Estimates, from a fitted model

Columns: ML-estimated refractive index n; ML-estimated band gap [eV]; ML-estimated compression modulus [gigapascals]
Ca8 N12 Si5, 2.18 4.04 128
Br1 O1 Sb1, 2.31 2.99 25.0
Co1 S3 Tl1, 3.11 1.11 39.0
BaH₂CClO₃, 1.66 5.04 34.2
Ca1 Ir1 Mn1 O6, 2.75 0.50 97
In4 O8 Pt1, 2.25 2.41 196
F6 Rb2 Ru1, 1.53 2.22 23.9
Br7 Dy2 K1, 1.80 4.87 15.7